# Learned estimates of DFT results (not simulated directly)

With ML-HSE06, we obtain for Sr2SnOF6 [Cc] an electronic contribution to the dielectric constant of 2.32.

Calculations on Zn3MoO6 [R-3] with ML-r²SCAN yield an electronic contribution to the dielectric constant of 5.58.